Approximate values from a learned model (not first-principles results):

| Crystal | Space group | Theory | Absorptive part ε_2 of the complex permittivity for 633 nm light |
|---|---|---|---|
| La4CoZn | P4/mmm | ML-r2SCAN | 22 |
| Ga3Au2MgZr2 | Cm | ML-r2SCAN | 23 |
| Zn4TaNi3Y2 | P-4m2 | ML-r2SCAN | 20 |
| BaMn5Sn2Ir2Pt9 | P3m1 | ML-r2SCAN | 22 |
| Ni2Zn3AlScMg2Y | R3m | ML-r2SCAN | 17 |
| PdRh3Ca2Sb4 | P-4m2 | ML-r2SCAN | 9 |
| Au4LaCa | Amm2 | ML-r2SCAN | 11 |
| La6Ge2AsSe3 | C2/m | ML-r2SCAN+rVV10 | 6 |
| HfPdRhZn | Pmmm | ML-r2SCAN | 17 |
| RhPd2Se4 | P-1 | ML-r2SCAN | 20 |
| Pb5Mg4Ge | P4/mmm | ML-r2SCAN | 16 |
| PrGdGa5Co2Sn | I4mm | ML-r2SCAN | 24 |